These notes report only estimates from a machine-learned model of what the named methods would give, not calculations or measurements. Some random noise has been added.

With exchange and correlation described by surrogate HSE06, the neutral-pair binding energy for a defect pair in CaF2 (Fm-3m) with substitutional P on the F site next to Sn on the Ca sublattice is 5.6 eV.
Note that the surrogate r2SCAN interface segregation energy for Li at an interstitial site at the Si(001) face beneath a layer of ZrNi3 (remark: an idealized interface) is about -0.9 eV.
Density functional theory with surrogate r2SCAN puts the segregation energy (energy change on moving the dopant from inside the semiconductor to its most stable interface site) for a single In atom replacing Si at the buried interface of TiPt8-covered SiGe(110) (remark: an idealized interface) at about -1.4 eV.
The work of separation (relaxed, with the impurity staying on whichever surface gives the lower energy) for Al(001) on Al-ended aluminium diboride-type AlB2(0001) with F at an areal density of 4.3 nm^-2 where the two meet (remark: this method has passed no lab check, and failed one on pairs that react), according to surrogate r2SCAN+rVV10, is about 1.0 J/m2.
In surrogate r2SCAN, the segregation energy (minimum dopant energy over interface sites minus its energy within the semiconductor) associated with an extra Ru atom between lattice sites at the interface of Si(001) with an overlayer of amorphous Ta0.6Si0.4O2.3 (remark: an idealized interface; a learned potential made the glass) is -0.2 eV.
The surrogate r2SCAN energy of segregation (dopant at the optimal interface site minus dopant in the semiconductor) for the Sb/SiGe(001) heterointerface hosting the B-on-Si substitution (remark: an idealized interface) is -0.8 eV.
The table lists the surrogate r2SCAN interfacial segregation energy (energy at the preferred interface site, taking the semiconductor interior as zero) for an interface between VCoSi and Si(111) containing a single Mo interstitial (remark: an idealized interface) as -2.4 eV.
The short answer is that the surrogate HSE06 pair binding energy (neutral charge states, negative if unbound) for substitutional Hf on the Ge site and one Ru atom in place of a host Ge atom side by side in Ge is 1.0 eV.
Surrogate HSE06 predicts the neutral-state binding energy for Be occupying one Ga site and one Mo atom in place of a host Ga atom on neighbouring sites in GaSb (F-43m) to be 0.5 eV.
Note on the O_Ge substitutional defect adjacent to an interstitial Ni atom in Ge (Fd-3m) (remark: all defects neutral): pair binding energy with surrogate HSE06 is 1.3 eV.
The surrogate HSE06 prediction for the total association energy (energy released when the vacancy and all dopants come together, all species neutral) of a dopant-vacancy complex of composition Sb2Si2V in germanium is 3.2 eV.
Surrogate r2SCAN | the Sn(100)/Si3N4(0001) (β-silicon nitride structure) boundary decorated with 1 ML of S (remark: not checked against measurements) | work of separation after relaxation | about 0.7 J/m²
For the pair binding energy (neutral charge states, negative if unbound) of a complex of B substituting for W and an adsorbed Al atom at nearest-neighbour separation in monolayer WS2, surrogate HSE06 yields about 3.62 eV.
Surrogate r2SCAN+rVV10 predicts the relaxed film-substrate work of separation for the Ni(111)/orthorhombic perovskite-type LaInO3(100) interface with 2.1 atoms of H per square nanometre (remark: this method failed a lab check: a work of adhesion's change between two substrates) to be about 1.7 J/m2.
